These calculated values have been blurred a little, so none is exact

Within approximate HSE06, Zr occupying one Al site as a nearest neighbour of one C atom in place of a host O atom in α-Al2O3 (remark: C_O–Zr_Al(+4) may not be converged; the host may rearrange around C_O–Zr_Al(+4)) is found to have a location of ε(+4/+3) above the valence band edge of 1.69 eV.
F at a site normally held by O in the first coordination shell of the V_O defect in HfZrO4 (space group Pc) (an ordered alloy) was studied in approximate HSE06, where its transition level above valence band (+1/0) equals 4.79 eV.
A complex of aluminum substituting for hafnium and a barium atom occupying a hafnium site in monoclinic HfO2 was studied in approximate HSE06 (remark: the host may rearrange around Al_Hf–Ba_Hf(-1)), where its -1/-3 thermodynamic level (from VBM) equals 1.74 eV.